Values estimated by a neural network for possibly hypothetical materials (not first-principles results)

With ML-DFT (r2SCAN), we obtain for glassy Si$_{0.47}$Mg$_{0.45}$Ca$_{0.08}$O$_{0.997}$N$_{0.315}$ (remark: a learned potential made the glass) a static dielectric constant of 8.8.

Calculations on glassy 78.7ZnO·9.3In$_{2}$O$_{3}$·12MgO with ML-DFT (r2SCAN) (remark: a learned potential made the glass) yield a static dielectric constant of 12.6.